Estimates, from a fitted model

For each compound: ML-estimated lattice thermal conductivity [W/(m K)]; ML-estimated temperature of fusion [K]; ML-estimated Debye temperature θ_D [K]; ML-estimated heat conductivity [W/(m K)]
YbCd2Si2: 3.1 1146 259 18
NiMoP2: 16 1694 528 22
Cu0.54Ag0.46InTe2: 2.0 1014 177 1.9
B2Te3: 5.5 883 188 6.7
TlFePS4: 1.3 951 210 1.3
CsZnBi: 1.2 890 140 1.4
EuZn2Bi2: 1.9 1060 168 2.3
CaSn2Sb2 (space group P-3m1): 1.8 1031 212 1.7
TiCu2P2: 4.5 1503 381 13
Gd2(SeO4)3: 2.2 1067 298 2.5
In0.15Al0.85P: 22 1984 465 16
YMn4Si2: 7.2 1586 472 5.3
RbBa2N3: 1.7 1004 193 1.5
ErIn3Ga12Sb16: 5.3 906 245 4.3
GdZn0.96Al0.04: 3.1 1253 232 12
RbSc3Cu4SeO7: 2.5 1576 367 1.5